Approximate values from a learned model for known or invented materials.

Ca2CuP (Amm2) was studied in ML-r²SCAN, where its shear modulus equals 34.5 GPa.

BaAu2SiSe3S (P1) was studied in ML-r2SCAN and r2SCAN+rVV10, where its static dielectric constant equals 12.0.

Within ML-r2SCAN+rVV10, the (10-1) surface of Ba2MgAlN (P21/m) is found to have a surface energy of 0.46 J/m2.

P-3m1 Sb2Te(0001) on Fm-3m K2Se(111) was studied in ML-r2SCAN+rVV10 (remark: this method failed a lab check), where its work of separation equals 0.22 J/m².